* cubic NaF(100) on top of tetragonal Sr$_4$P$_2$O(001): ML-r2SCAN+rVV10 with HSE06 band edges valence band lineup (NaF measured from Sr$_4$P$_2$O) -5.63 eV
* Fm-3m KCl(100) on P-4m2 AlInP2(112) [zincblende (110)]: ML-r2SCAN+rVV10 with HSE06 band edges valence band lineup (KCl measured from AlInP$_2$) -2.86 eV
* I-42d MgSiAs2(001) on C2/c Li3TaO4(001): ML-r2SCAN+rVV10 with HSE06 band edges valence band lineup (MgSiAs$_2$ measured from Li$_3$TaO$_4$) 3.44 eV
* B1 NaI(100) on top of monoclinic TaON(100): ML-r2SCAN+rVV10 with HSE06 band edges valence band lineup (NaI measured from TaON) 0.80 eV
* Pmc21 AlGaN2(100) [wurtzite (11-20)] on I-42d CuGaS2(110): ML-r2SCAN+rVV10 with HSE06 band edges valence band lineup (AlGaN$_2$ measured from CuGaS$_2$) -1.28 eV
* orthorhombic Sr$_2$Si(100) on top of zircon-type HfSiO$_4$(101): ML-r2SCAN+rVV10 with HSE06 band edges valence band lineup (Sr$_2$Si measured from HfSiO$_4$) 4.81 eV
* tetragonal MgF$_2$(110) on top of orthorhombic SiSe$_2$(110): ML-r2SCAN+rVV10 with HSE06 band edges valence band lineup (MgF$_2$ measured from SiSe$_2$) -5.05 eV
* F-43m SiC(110) on P63/mmc WSe2(0001): ML-r2SCAN+rVV10 with HSE06 band edges valence band lineup (SiC measured from WSe$_2$) -1.26 eV
* Fd-3m CoCr2O4(100) on R-3c Al2O3(0001): ML-r2SCAN+rVV10 with HSE06 band edges valence band lineup (CoCr$_2$O$_4$ measured from Al$_2$O$_3$) 0.83 eV
* tetragonal AgLaOS(001) on top of hexagonal CuScO$_2$(10$\bar{1}$0): ML-r2SCAN+rVV10 with HSE06 band edges valence band lineup (AgLaOS measured from CuScO$_2$) 1.17 eV
* β-ZrMo$_2$O$_8$(001) on top of SiC(110) (F$\bar{4}$3m): ML-r2SCAN+rVV10 with HSE06 band edges valence band lineup (ZrMo$_2$O$_8$ measured from SiC) -2.35 eV
* B1 LiF(100) on top of rhombohedral Y$_6$WO$_{12}$(10$\bar{1}$1), coincidence cell 2: ML-r2SCAN+rVV10 with HSE06 band edges valence band lineup (LiF measured from Y$_6$WO$_{12}$) -3.01 eV
* orthorhombic GeSe(100) on top of tetragonal Dy$_2$O$_2$Te(103): ML-r2SCAN+rVV10 with HSE06 band edges (remark: 4f levels left out) valence band lineup (GeSe measured from Dy$_2$O$_2$Te) 0.14 eV
* cubic CaF$_2$(111) on top of antifluorite Na$_2$Te(110): ML-r2SCAN+rVV10 with HSE06 band edges valence band lineup (CaF$_2$ measured from Na$_2$Te) -4.82 eV
* tetragonal BiOCl(001) on top of rhombohedral double perovskite Ba$_2$BiSbO$_6$(10$\bar{1}$4), coincidence cell 2: ML-r2SCAN+rVV10 with HSE06 band edges valence band lineup (BiOCl measured from Ba$_2$BiSbO$_6$) -2.47 eV
* rhombohedral MgPSe$_3$(0001) on top of cubic CaS(100): ML-r2SCAN+rVV10 with HSE06 band edges valence band lineup (MgPSe$_3$ measured from CaS) -1.23 eV
* R-3m SrCN2(01-12) on Pnma K2SO4(001): ML-r2SCAN+rVV10 with HSE06 band edges valence band lineup (SrCN$_2$ measured from K$_2$SO$_4$) 2.36 eV
* Fm-3m LiBr(100) on P42/mnm TiO2(110), fit 2: ML-r2SCAN+rVV10 with HSE06 band edges valence band lineup (LiBr measured from TiO$_2$) 1.07 eV
* cubic NaF(100) on top of tetragonal CdZnTe$_2$(100) [zincblende (110)], coincidence cell 2: ML-r2SCAN+rVV10 with HSE06 band edges valence band lineup (NaF measured from CdZnTe$_2$) -4.20 eV
* R-3m Bi2GeTe4(0001) on R-3m MgAl2Se4(0001): ML-r2SCAN+rVV10 with HSE06 band edges valence band lineup (Bi$_2$GeTe$_4$ measured from MgAl$_2$Se$_4$) 0.24 eV
* orthorhombic AlInN$_2$(100) [wurtzite (11-20)] on top of orthorhombic perovskite BaTiO$_3$(100): ML-r2SCAN+rVV10 with HSE06 band edges valence band lineup (AlInN$_2$ measured from BaTiO$_3$) 1.31 eV
* cubic C(111) on top of cubic SiC$_2$N$_4$(110): ML-r2SCAN+rVV10 with HSE06 band edges valence band lineup (C measured from SiC$_2$N$_4$) 0.24 eV
* I222 Ag2BaSnS4(001) on Fd-3m Si(100), fit 2: ML-r2SCAN+rVV10 with HSE06 band edges valence band lineup (Ag$_2$BaSnS$_4$ measured from Si) 0.17 eV
* R-3m Bi2Te2Se(0001) on P4mm BaTiO3(210): ML-r2SCAN+rVV10 with HSE06 band edges valence band lineup (Bi$_2$Te$_2$Se measured from BaTiO$_3$) 1.11 eV